Surrogate-model predictions

ML-estimated HSE run on 4H-silicon carbide, In dopant on a Si site next to a F dopant on a C site finished: binding energy of the complex (F_{C}[0] + In_{Si}[−1] ⇌ (F_{C}-In_{Si})[−1], positive = bound) = 1.49 eV
ML-estimated HSE run on GaP (gallium phosphide), Cl interstitial next to a Mg dopant on a Ga site (remark: shallow levels aren't counted) finished: transition level ε(−1/−2) measured from the VBM = 1.55 eV
ML-HSE run on cassiterite (tin dioxide), C interstitial next to an O-site vacancy finished: binding energy of the complex (V_{O}[0] + Cᵢ[0] ⇌ (V_{O}-Cᵢ)[0], positive = bound) = 1.67 eV
surrogate HSE run on α-quartz SiO2 in P3221, Te on O's site next to interstitial vanadium (V, which isn't a vacancy) (remark: shallow levels aren't counted) finished: transition level ε(+1/0) measured down from the CBM = 2.39 eV
ML-predicted HSE run on AlN (aluminum nitride), O dopant on a N site next to a Cl dopant on a N site finished: binding energy of the complex (Cl_{N}[0] + O_{N}[−1] ⇌ (Cl_{N}-O_{N})[−1], positive = bound) = 0.89 eV
ML-HSE run on sinoite (disilicon dinitride oxide), H interstitial next to a Cl dopant on a N site (remark: shallow levels aren't counted) finished: transition level ε(−1/−3) measured from the VBM = 6.38 eV
estimated r²SCAN run on zinc-blende ZnS, migration of the Co interstitial, net charge 0 finished: migration barrier = 0.45 eV
surrogate r²SCAN run on diamond-cubic carbon, migration of the Sr_{C}–V_{C} pair, doubly negative finished: migration barrier = 7.89 eV
estimated HSE run on anatase titanium dioxide, Re dopant on a Ti site next to a Ga dopant on a Ti site finished: binding energy of the complex (Fermi level in the middle of the gap, positive = bound) = 0.45 eV
surrogate r²SCAN run on ordered ferroelectric HZO, migration of the Cr interstitial, triply positive finished: migration barrier = 2.63 eV
ML-predicted HSE run on hexagonal lanthanum oxide in P3̄m1, #164, Ta dopant on a La site next to a Mo dopant on a La site finished: binding energy of the complex (Mo_{La}[−1] + Ta_{La}[0] ⇌ (Mo_{La}-Ta_{La})[−1], positive = bound) = 0.87 eV
ML-estimated HSE run on ZnTe (zinc telluride), H interstitial next to a Fe dopant on a Zn site finished: binding energy of the complex (neutral pair from neutral constituents, positive = bound) = 0.79 eV